B₂O₃ (space group #60) by ML-HSE => predicted electronic band gap 9.87 eV
Na3DyP2 (space group Pbcm) by ML-DD-RSH-CAM (remark: 4f levels left out) => predicted electronic band gap 1.97 eV
Ba2Bi2O7 (space group C2/c) by ML-G0W0 with spin-orbit coupling => predicted electronic band gap 1.88 eV
YScIn6Se12 (space group P21) by ML-HSE => predicted electronic band gap 1.95 eV
SrSb (space group P63/mmc) by ML-HSE => predicted electronic band gap 0.06 eV
Cs₁₆Bi₇InCl₄₀ (space group #8) by ML-HSEsol => predicted electronic band gap 4.10 eV
ZnGa₂HfN₄ (space group #121) by ML-HSE => predicted electronic band gap 3.33 eV
CeSm₂Mn₃H₁₅ (space group #187) by ML-HSE (remark: 4f levels left out) => predicted electronic band gap 0.85 eV
La2GeAt2 (space group P-3m1) by ML-HSE06 with spin-orbit coupling => predicted electronic band gap 0.46 eV
ReBS (space group F-43m) by ML-HSE => predicted electronic band gap 0.03 eV
NaHg₁₁Zn₅RuO₁₈ (space group #1) by ML-HSE => predicted electronic band gap 1.48 eV
VAg₆Ge₂ (space group #123) by ML-HSE => predicted electronic band gap 0.00 eV